Zn3SeS2 in Fdd2 was studied in ML-HSE06, where its predicted energy gap equals 3.00 eV.

Within ML-r2SCAN+U, Ac3Zn2MnO9 in P-3m1 is found to have a ΔH_f of -2.76 eV per atom.

a solid solution of tin in copper at a temperature of 800 K was studied in ML-r2SCAN, where its ΔG_seg at grain boundaries equals -0.60 eV.

MgAu3Ba in Imma, #74 was studied in ML-r2SCAN, where its Drude plasma frequency equals 3.95 eV.